Machine-learning estimates, not calculations

Task: estimate the surrogate HSE06 result for one Y atom in place of a host Ga atom in the first coordination shell of one S atom in place of a host N atom in wurtzite GaN (space group P63mc).
Answer: neutral-state association energy -0.15 eV

Q: What does estimated HSE06 give for niobium on the gallium site next to a gallium vacancy in zinc-blende GaP (space group F-43m)?
A: The association energy for Nb_Ga(+1) + v_Ga(-3) → Nb_Ga–v_Ga(-2) is 1.29 eV.

Task: estimate the surrogate HSE06 result for interstitial Pt atoms in the +2 charge state in Si3N4 (space group P63/m) (β-phase).
Answer: energy barrier for diffusion (excluding formation) 0.74 eV

Q: What does ML-r2SCAN give for mobile interstitial Cr, q = +1 in Al2O3 (space group R-3c) (corundum)?
A: The kinetic barrier to long-range diffusion is 3.17 eV.